The (100) surface of BaZrSi2O7 (space group C2) was studied in ML-r2SCAN+rVV10, where its ionization energy equals 6.77 eV.
Within ML-r2SCAN+rVV10, the (110) surface of Ag3Sn3Ge2P6 (space group I-43m) is found to have an ionization energy of 5.11 eV.
Within ML-r2SCAN+rVV10, the (210) surface of aluminum selenide (AlSe) (space group Pbca) is found to have an ionization energy of 5.78 eV.
Within ML-r2SCAN, the (01-13) surface of barium zinc nitride (BaZn2N2) (space group P-3m1) is found to have an ionization energy of 2.59 eV.
Within ML-r2SCAN, the (010) surface of lead titanium oxide (PbTiO4) (space group Pca2_1) is found to have an ionization energy of 7.57 eV.
Within ML-r2SCAN+U, the (010) surface of Y11Ta5O28 (space group C2/m) is found to have an ionization energy of 3.00 eV.
The (104) surface of AgPbSF (space group P4/nmm) was studied in ML-r2SCAN, where its ionization energy equals 4.82 eV.
The (001) surface of Na5Y5Cd10Te8S12 (space group P-1) was studied in ML-r2SCAN+rVV10, where its ionization energy equals 4.51 eV.
The (111) surface of RbSbO3 (space group Pmma) was studied in ML-r2SCAN, where its ionization energy equals 5.03 eV.
The (0001) surface of Ca2SF2 (space group P-3m1) was studied in ML-r2SCAN+rVV10, where its ionization energy equals 5.35 eV.
Within ML-r2SCAN+rVV10, the (11-20) surface of Zn5SO4 (space group P3m1) is found to have an ionization energy of 6.00 eV.
Within ML-r2SCAN, the (121) surface of Ni3W2TeO12 (space group P2/c) is found to have an ionization energy of 7.07 eV.
The (110) surface of aluminum iridium niobium oxide (AlIrNb2O8) (space group P-42_1m) was studied in ML-r2SCAN, where its ionization energy equals 6.03 eV.
The (100) surface of lithium strontium bismuth sulfide (LiSrBiS3) (space group P2_1/m) was studied in ML-r2SCAN+rVV10, where its ionization energy equals 5.39 eV.
The (023) surface of CoNbO4 (space group Cmcm) was studied in ML-r2SCAN+U, where its ionization energy equals 6.95 eV.
The (10-14) surface of Rb2LiTi6Ga3O18 (space group R3) was studied in ML-r2SCAN, where its ionization energy equals 6.24 eV.
Within ML-r2SCAN, the (110) surface of niobium palladium selenide (Nb2Pd3Se8) (space group Pbam) is found to have an ionization energy of 5.44 eV.
The (100) surface of cadmium aluminum sulfide (CdAl2S4) (space group I-4) was studied in ML-r2SCAN+rVV10, where its ionization energy equals 6.68 eV.
Within ML-r2SCAN, the (110) surface of ThO2 (space group Cmcm) is found to have an ionization energy of 5.41 eV.
The (100) surface of rubidium tin telluride (Rb2SnTe4) (space group P2_1/c) was studied in ML-r2SCAN+rVV10, where its ionization energy equals 4.68 eV.
The (10-12) surface of TeW3O12 (space group P3) was studied in ML-r2SCAN, where its ionization energy equals 8.10 eV.
The (0001) surface of TlAcS2 (space group R-3m) was studied in ML-r2SCAN+rVV10, where its ionization energy equals 4.90 eV.
Within ML-r2SCAN+rVV10, the (010) surface of Tl4RaSe7 (space group Pmn21) is found to have an ionization energy of 4.74 eV.
Within ML-r2SCAN+rVV10, the (10-14) surface of cesium gold telluride (Cs3AuTe2) (space group R-3c) is found to have an ionization energy of 3.37 eV.